Surrogate-model predictions

According to ML-predicted r2SCAN+rVV10, P1̄ Nb₂Se₉(001) on Fm3̄m MgS(100) has a work of separation of 0.24 J m-2.